crystal, method, remark, modulus of elasticity [GPa]
amorphous SiN0.786 (mass density 2.301 g cm⁻³), ML-r2SCAN+rVV10, a learned potential made the glass, 146